Machine-learning estimates, not calculations

{"compound": "baddeleyite (ZrO2)", "system": "substitutional silver impurity at the zirconium site complexed with a substitutional indium impurity at the zirconium site", "method": "surrogate HSE06", "remark": "shallow levels aren't counted", "(−/2−) level relative to the valence band maximum [eV]": 1.27}